Read every value below as a machine-learned estimate of what the stated method would give, not as a calculation or measurement. Some random noise has been added.

Entry for a single B interstitial at the Si(001) face beneath a layer of alpha-FeSi2 (remark: an idealized interface): surrogate r2SCAN segregation energy (dopant energy at the best interface site minus that inside the semiconductor) = -3.42 eV.
Estimated pair binding energy (neutral charge states, negative if unbound) for the Te_O substitutional defect paired with Au at a site normally held by Al at nearest-neighbour distance in Al2O3 (C2/m) (surrogate HSE06): 2.05 eV.
We consider Ag(001) in contact with CaF2(111) (fluorite structure) across an interface containing Si at an areal density of 3.4 nm^-2 (remark: not checked against measurements), for which the surrogate r2SCAN relaxed interfacial work of separation is 0.3 J/m2.
In surrogate r2SCAN, the bulk-to-interface segregation energy associated with a single Ru interstitial in the interfacial region of Ta/Si(001) (remark: an idealized interface) is -2.7 eV.
Surrogate HSE06 | substitutional Be on the Si site directly beside Sb substituting for Si in Si (Fd-3m) | binding energy (neutral pair relative to its separate neutral parts, positive if bound) | 1.5 eV
Surrogate r2SCAN | the vanadium interstitial at the junction of LaGa2 and Si(001) (remark: an idealized interface) | best-site segregation energy | about -1.32 eV
Note on a single Cr interstitial at the interface that Ge(111) forms with PdSi (remark: an idealized interface): interfacial segregation energy (energy at the preferred interface site, taking the semiconductor interior as zero) with surrogate r2SCAN is about -2.21 eV.
The defect-defect binding energy that surrogate HSE06 assigns to a defect pair in bulk 2H-WS2 with Si at a site normally held by W next to a single Li interstitial (remark: all defects neutral) is about 1.1 eV.
Within surrogate HSE06, the association energy (energy released on pairing, with all species neutral) for a single Ni interstitial as a nearest neighbour of C occupying one O site in rhombohedral LaAlO3 comes to 4.75 eV.
The surrogate HSE06 prediction for the association energy (energy released on pairing, with all species neutral) of the nearest-neighbour configuration of P on the Ge sublattice and an extra Li atom between lattice sites in germanium is about 0.3 eV.
